All results below come from a machine-learned surrogate that estimates what the named method would give; none is a calculation or measurement. Some random noise has been added.

Estimated total binding energy for the vacancy-dopant cluster Ga3NV in diamond-cubic Ge (Fd-3m) (remark: all defects neutral) (ML-predicted HSE06): 3.34 eV.
Using ML-predicted HSE06, we find that the attachment energy (one extra neutral interstitial joining a neutral cluster, positive if bound) for the B interstitial added to a single Be3V defect in α-germanium is 2.9 eV.
For a system consisting of the complex formed when one O atom in an interstitial position joins a vacancy decorated with two Bi on adjacent substitutional sites in diamond-cubic germanium (Fd-3m), the ML-predicted HSE06 interstitial detachment energy (cost of moving the added interstitial far from the cluster, all species neutral) is about 1.5 eV.
Method: ML-predicted HSE06; property: binding energy of the complex (neutral pair from neutral constituents, positive means attraction); structure: W on Si's site next to interstitial Fe in zinc-blende SiGe (F-43m, an ordered alloy); value: about 2.4 eV.
Here the E_bind (neutral pair from neutral constituents, > 0 is attractive) for Cr on Ge's site next to Y on Si's site in zinc-blende SiGe (F-43m, an ordered alloy) is given by ML-predicted HSE06 as 1.98 eV.
